Estimates, from a fitted model

# ML-estimated Young's modulus [GPa]; ML-estimated coefficient of thermal conductivity [W/(m K)]; ML-estimated highest zone-center phonon frequency [wavenumbers]; ML-estimated melting point [K]; ML-estimated linear thermal expansivity [10⁻⁶/K]
Au0.03Cu2.97Pd: 133 219 240 1302 14.9
Mn0.8Fe0.2: 192 9.7 300 1395 17.2
Ce11Mn3C18: 128 3.81 1100 1865 10.0
Ge2Nb2O: 180 12.1 490 1730 9.0
Y2Hf2AlC3: 234 18.4 630 2450 8.2
Mo0.77Pt0.23: 283 16.4 260 2183 7.1
PtFe3N: 188 10.4 570 1478 9.9
Ba0.92Ni4Sn4.72Sb7.28: 111 14.5 210 1060 13.5
Li2O3: 84 3.73 900 787 30.2
Ba0.92Ni4Sb8.1Sn3.9: 109 14.5 210 1077 13.5
Sn10MoAs4SeS21: 38.9 1.11 390 895 15.5
TbSbO4: 174 4.97 760 2023 7.1
ZrMn6H6: 180 9.8 1100 1254 15.2
Sn0.2Ti0.8O2: 269 5.7 830 1845 7.4
LiNaP2H2O7: 56 1.24 2100 787 23.4
Al0.72Br0.08Co6.32W0.88 (Pm-3m): 253 18.5 310 1555 11.0
Hf4BiAl3S7: 122 6.0 440 1704 9.0
Ti0.19W0.81C: 580 42.5 760 3094 5.6
Ca3N7P3 (P2/c): 193 7.0 1200 1724 7.0
VCoCu: 198 28.2 300 1383 11.0
Ta0.54Fe0.3Mg0.112Sn0.048: 216 7.5 350 1789 8.3
PrAl3C3 (P63/mmc): 266 8.3 800 2094 7.6
HfB0.7275C0.2425: 361 39.4 770 3021 6.2
Ti0.06Zr0.94N0.935: 391 56 530 3196 8.0
IO4Sm: 88 1.51 760 1354 16.9
Mo6Cl2O11 (P21/m): 119 6.5 840 1509 10.0
Zr0.7Nb0.3C: 447 26.0 640 3444 7.5
Ge0.9975B0.0025: 115 22.9 330 988 6.3
Rh3C: 244 22.1 560 1648 8.1
HfB6 (Pm-3m): 247 40.1 1200 2606 5.1
HfMoC2: 441 24.8 700 3195 6.9
AgBr0.4Cl0.6: 22.0 0.67 130 692 32.3